Estimates for ideal, clean interfaces

Crystal & Functional & Remark & Work of separation [J/m²] \\
\hline
hexagonal MoC(10-10)/tetragonal MgSiAs2(100) interface & surrogate r2SCAN+rVV10 & this method failed a lab check: work of separation & 2.04 \\
rhombohedral Bi4Se3(0001)/hexagonal Ru7B3(0001) interface & surrogate r2SCAN+rVV10 & - & 2.62 \\
FeB-type ZrGe(010)/tetragonal ZrSiS(001) interface & surrogate r2SCAN+rVV10 & - & 1.37 \\
tetragonal CoPt(101)/trirutile MgTa2O6(100) interface & surrogate r2SCAN+rVV10 & this method failed a lab check: work of separation & 1.2 \\
D03 LaMg3(110)/antiperovskite K3AuO(100) interface & surrogate r2SCAN+rVV10 & this method failed a lab check: work of separation & 0.76 \\
trigonal MgCl2(0001)/tetragonal BiOF(001) interface & surrogate r2SCAN+rVV10 & - & 0.24 \\
Fm-3m ScS(100) on Fd-3m SrPd2(100) & surrogate r2SCAN+rVV10 & - & 1.53 \\
tetragonal WSi2(101)/hexagonal TaB2(10-11) interface & surrogate r2SCAN+rVV10 & - & 3.68 \\
cubic SrTl(100)/monoclinic Cu2SiS3(010) interface & surrogate r2SCAN+rVV10 & this method failed a lab check: work of separation & 1.77 \\
tetragonal CoPt(001)/tetragonal Hf2Si(101) interface & surrogate r2SCAN+rVV10 & - & 4.6 \\
triclinic HfZrO4(001) [baddeleyite (001)]/scheelite CaWO4(001) interface & surrogate r2SCAN+rVV10 & - & 2.36 \\
B2 HoMg(110)/post-perovskite CaPtO3(110) interface & surrogate r2SCAN+rVV10 & this method failed a lab check: work of separation & 5.97 \\
δ-UO3(110)/2H-AgAlO2(10-10) interface & surrogate r2SCAN+rVV10 & - & 0.6 \\
Be(0001) on VB(111) (CrB structure) & surrogate r2SCAN+rVV10 & this method has passed no lab check, and failed one on pairs that react & 4.33 \\
orthorhombic CaAg(001)/cubic YPd3(100) interface & surrogate r2SCAN+rVV10 & - & 2.86 \\
P-6m2 NbN(10-10) on Fm-3m Co2MnSi(111) & surrogate r2SCAN+rVV10 & - & 3.04 \\